Estimated by a model fitted to DFT

formula & space group & system & functional & remark & result \\
\hline
monoclinic ZrO2 & P21/c & Mn on Zr's site next to Ti on Zr's site & ML-HSE06 hybrid DFT & shallow levels aren't counted & (3-/2-) thermodynamic transition level above the valence band edge 4.16 eV \\
4H-SiC & #186 & Ti(C)–F(i) pair & surrogate HSE06 hybrid DFT & shallow levels aren't counted & acceptor ionization energy (-/0) 1.58 eV \\
GaN & - & P(N)–Ti(Ga) pair & ML-predicted HSE06 hybrid DFT & shallow levels aren't counted & (0/+) thermodynamic transition level above the valence band edge 2.75 eV \\
monoclinic HfO2 & #14 & Cd(Hf)–Y(Hf) pair & ML-HSE06 hybrid DFT & shallow levels aren't counted & (3-/-) thermodynamic transition level above the valence band edge 1.54 eV \\
anatase TiO2 & #141 & Zn(Ti)–Zr(Ti) pair & estimated HSE06 hybrid DFT & shallow levels aren't counted & (2-/0) thermodynamic transition level above the valence band edge 1.17 eV \\
Cu2O & #224 & P(O)–W(Cu) pair & ML-predicted HSE06 hybrid DFT & shallow levels aren't counted & (0/+) thermodynamic transition level above the valence band edge 0.2 eV \\
quartz (SiO2) & #154 & Ga(Si)–Nb(Si) pair & estimated HSE06 hybrid DFT & shallow levels aren't counted & acceptor ionization energy (-/0) 5.66 eV \\
rhombohedral perovskite LaAlO3 & - & Sr(La)–Zr(La) pair & ML-predicted HSE06 hybrid DFT & shallow levels aren't counted & (0/+) thermodynamic transition level above the valence band edge 0.21 eV \\
HfZrO4 & #7 & Cu(Zr)–V(Zr) pair, ordered alloy phase & ML-predicted HSE06 hybrid DFT & shallow levels aren't counted & acceptor ionization energy (-/0) 0.94 eV \\
AlN & - & Sn(Al)–Zn(Al) pair & ML-HSE06 hybrid DFT & shallow levels aren't counted & (0/+) thermodynamic transition level above the valence band edge 0.41 eV \\
Si & - & Au(Si)–Co(i) pair & surrogate HSE06 hybrid DFT & shallow levels aren't counted & (0/+) thermodynamic transition level above the valence band edge 0.3 eV \\
α-Al2O3 & R-3c & P on Al's site next to Si on Al's site & estimated HSE06 hybrid DFT & shallow levels aren't counted & (+/3+) thermodynamic transition level above the valence band edge 4.34 eV \\